Crystal	Symmetry	Theory	Remark	Estimated Eg [eV]
Sn6TeAsSe21S	P2/m, no. 10	ML-hybrid DFT (HSE06)	-	0.0
Bi2SeS2	Pnma, no. 62	ML-GW (G0W0@r²SCAN)	-	1.6
La30Te2Se25S3	C2/m, no. 12	ML-hybrid DFT (HSE06)	-	0.0
RbTbSiS4	P2_12_12_1, no. 19	ML-hybrid DFT (HSE06)	4f levels left out	3.9
InBrF2	P6_3/mmc, no. 194	ML-hybrid DFT (HSE06)	-	3.3
calcium magnesium zinc oxide (CaMg14ZnO16)	Pmmm, no. 47	ML-hybrid DFT (HSE06)	-	5.3
gold aluminum selenide (Au6AlSe2)	C2, no. 5	ML-hybrid DFT (HSE06)	-	0.0
Cl2SiTe	Pna2_1, no. 33	ML-hybrid DFT (HSE06)	-	3.8
Cd3H2Ge2O6	P3	ML-hybrid DFT (HSE06)	-	3.3
zirconium iron palladium antimonide (Zr2FePdSb2)	I-42d, no. 122	ML-hybrid DFT (HSE06)	-	1.3
TaVInN2O11	P-1, no. 2	ML-hybrid DFT (HSE06)	-	3.5
Na5Li5NbAsO10	P1	ML-hybrid DFT (HSE06)	-	4.8
rubidium lead silicide (Rb4PbSi3)	P-43n, no. 218	ML-hybrid DFT (HSE06)	-	1.7
YCuSnSeS2	Cmcm, no. 63	ML-hybrid DFT (HSE06)	-	1.9
SrY2Ce4O12	Pmm2	ML-hybrid DFT (HSE06)	-	3.7
ruthenium indium phosphide (RuIn31P32)	Cmm2, no. 35	ML-hybrid DFT (HSE06)	-	0.9
Zn6IBrO12	Imm2, no. 44	ML-evGW0	-	3.1
Pt2TiO6	C2	ML-hybrid DFT (HSE06)	-	2.5
magnesium zinc telluride (Mg4ZnTe5)	I-4, no. 82	ML-G0W0 with spin-orbit coupling	-	3.5
Al10Si2O19	Pm, no. 6	ML-hybrid DFT (HSE06)	-	5.5
calcium magnesium copper arsenide (Ca3Mg2Cu2As4)	P-3m1, no. 164	ML-hybrid DFT (HSE06)	-	0.9
CuAu2GeSe4	I-4	ML-HSE06+D3	-	0.0
yttrium aluminum boride (YAl2B28)	P1, no. 1	ML-GW (G0W0@r²SCAN)	-	0.8
LaTe2O5Cl	I4/mmm	ML-hybrid DFT (HSE06)	-	3.4